compound  functional  remark  work of separation [J/m²]
cubic LaMg(100) grown on rhombohedral Al2O3(0001)  ML-r2SCAN+rVV10  this method failed a lab check  2.09
cubic ZnS(100) grown on tetragonal RuIn3(001), fit 3  ML-r2SCAN+rVV10  this method failed a lab check  1.32